Surrogate-model predictions

[surrogate HSE06] wurtzite AlN (space group P63mc), 1NN complex of P substituting for N with one Li atom in an interstitial position: binding energy, neutral complex from neutral partners = 0.18 eV
[estimated HSE06] polar orthorhombic HfO2, P_O-Na_i complex: defect-pair binding energy for P_O(+3) + Na_i(+1) → P_O–Na_i(+4) = -0.18 eV
[ML-HSE06] zinc-blende GaP (space group F-43m), Lu atom occupying a Ga site paired with a Cr atom at an interstitial site: binding energy (positive if they attract) (Lu_Ga(0) + Cr_i(0) → Lu_Ga–Cr_i(0)) = 0.28 eV
[estimated HSE06] bixbyite Y2O3, N_O-N_O complex: binding energy of the complex formed via N_O(+2) + N_O(+2) → N_O–N_O(+4) = 2.32 eV
[ML-estimated HSE06] BN (space group F-43m), silicon on the boron site next to a K_i interstitial: association energy for Si_B(+1) + K_i(+1) → Si_B–K_i(+2) = -0.69 eV
[surrogate HSE06] m-zirconia, defect pair of F in an interstitial position and vanadium in an interstitial position: pair binding energy (energy released on pairing) for F_i^{×} + vanadium_i^{•••} -> (F_i–vanadium_i)^{•••} = 0.29 eV
[surrogate HSE06] 2H-MoS2 (space group P63/mmc), Y_Mo-H_i complex: neutral-state association energy = 1.8 eV
[ML-predicted HSE06] Hf0.5Zr0.5O2 in hafnia's polar orthorhombic form, with Hf and Zr in alternate (001) planes, Ta-on-Zr substitution as a nearest neighbour of the B_Zr substitutional defect: binding energy (positive if they attract) (B_Zr(-1) + Ta_Zr(-3) → B_Zr–Ta_Zr(-4)) = 0.08 eV
[ML-predicted HSE06] beta-SiC, nearest-neighbor pair of a Ni interstitial and a P atom occupying a Si site: energy gain upon P_Si(+1) + Ni_i(0) → P_Si–Ni_i(+1) = 0.06 eV
[surrogate HSE06] zinc-blende GaAs, complex of the P-on-Ga substitution and a single Ga atom replacing As at nearest-neighbour separation: binding energy (positive if they attract) (Fermi level at mid-gap) = 2.12 eV
[estimated HSE06] β-Si3N4 (space group P63/m), complex of Sc in place of one Si atom and Y at a Si site: fixed-charge binding energy (q = +1) = 0.56 eV
[surrogate HSE06] Si-I, complex of silver in place of one silicon atom and a chromium interstitial: neutral-state association energy = 1.76 eV
[surrogate HSE06] zinc-blende InP (space group F-43m), C on In's site next to Sn on In's site: pair binding energy (C_In(+1) + Sn_In(+1) → C_In–Sn_In(+2)) = -0.2 eV
[surrogate HSE06] cubic CaF2, nearest-neighbour pair of Si substituting for Ca and substitutional Ga on the Ca site: charge-conserving binding energy for Ga_Ca(-1) + Si_Ca(0) → Ga_Ca–Si_Ca(-1) = 1.41 eV
[ML-estimated HSE06] α-Al2O3, As on O's site next to B on Al's site: energy lowering upon pairing, As_O(0) + B_Al(0) → As_O–B_Al(0) = 1.54 eV
[surrogate HSE06] wurtzite GaN, Sr_Ga-Ta_Ga complex: binding energy of the pair in charge state +1 = 1.14 eV
[ML-estimated HSE06] diamond-cubic Ge (space group Fd-3m), Ba_Ge-Zn_Ge complex: binding energy in the neutral charge state = 1.92 eV
[surrogate HSE06] tetragonal SrTiO3 (space group I4/mcm), chlorine substituting for oxygen beside beryllium at a strontium site: pair binding energy at total charge +1 = 0.63 eV
[ML-predicted HSE06] zinc-blende AlAs, Sn_Al-V_As pair: association energy for Sn_Al(+1) + v_As(-1) + e⁻ → Sn_Al–v_As(-1) = 1.68 eV
[ML-HSE06] α-quartz GeO2 (space group P3121), nearest-neighbour configuration of substitutional Si on the Ge site and the In_Ge substitutional defect: fixed-charge binding energy (q = 0) = 0.31 eV
[estimated HSE06] beta-Ga2O3, chromium interstitial paired with a H_i interstitial: binding energy, neutral complex from neutral partners = 0.41 eV
[estimated HSE06] α-quartz SiO2, Sn-on-Si substitution and one K atom in an interstitial position on neighbouring sites: pair binding energy (Sn_Si(0) + K_i(-1) → Sn_Si–K_i(-1)) = 3.42 eV
[ML-estimated HSE06] rhombohedral LaAlO3, Sc on the Al site beside P on the Al site: binding energy (positive if they attract) (P_Al(0) + Sc_Al(0) → P_Al–Sc_Al(0)) = 0.2 eV
[estimated HSE06] 2H-WS2 (space group P63/mmc), F on S's site next to La on W's site: complex binding energy with E_F at mid-gap = 1.86 eV
[ML-estimated HSE06] zinc-blende ZnTe, V_Zn-O_i pair: pair binding energy for a Fermi level at mid-gap = 0.2 eV
[estimated HSE06] zinc-blende ZnSe, Ge on Zn's site next to interstitial Cr: binding energy (positive if they attract) (Ge_Zn(0) + Cr_i(+1) → Ge_Zn–Cr_i(+1)) = 0.58 eV
[ML-HSE06] crystalline InGaZnO4, with Ga and Zn ordered in rows, O at a site normally held by In next to the In vacancy: binding energy (positive if they attract) (O_In(+1) + v_In(0) → O_In–v_In(+1)) = 1.07 eV
[surrogate HSE06] A-La2O3, complex of La at an interstitial site and C on the La sublattice at nearest-neighbour separation: binding energy, neutral complex from neutral partners = 5.5 eV